These calculated values have been blurred a little, so none is exact

diamond cubic Si [Fd-3m], V_Si–Sn_Si by approximate HSE06 => binding energy (positive if they attract) (Sn_Si(0) + v_Si(+1) → Sn_Si–v_Si(+1)) 1.44 eV
baddeleyite (ZrO2), Y_Zr–N_O by approximate HSE06 (remark: N_O–Y_Zr(+6) has rearranged away from the named sites; the host may rearrange around N_O–Y_Zr(+6); N_O–Y_Zr(+6) may not be converged) => transition level above valence band (+6/+4) 0.66 eV
zircon-type ZrSiO4, H_i–La_Zr by approximate HSE06 => binding energy (positive if they attract) (La_Zr(+1) + H_i(+1) → La_Zr–H_i(+2)) 0.27 eV
alpha-Al2O3 [R-3c], Zr_Al–N_O by approximate HSE06 => binding energy (positive if they attract) (N_O(-1) + Zr_Al(0) → N_O–Zr_Al(-1)) 0.13 eV
monoclinic HfO2 [P21/c], S on O's site by approximate HSE06 => transition level above valence band (+2/0) 1.98 eV
β-Si3N4 [P6_3/m], O_N–C_Si by approximate HSE06 => transition level above valence band (-1/-2) 4.44 eV
4H-SiC, P_Si–Mg_Si by approximate HSE06 => transition level above valence band (0/-1) 0.27 eV
zinc-blende ZnSe [F-43m], H_i–V_Zn by approximate HSE06 (remark: the host may rearrange around v_Zn–H_i(+1)) => binding energy (positive if they attract) (v_Zn(0) + H_i(+1) → v_Zn–H_i(+1)) 1.52 eV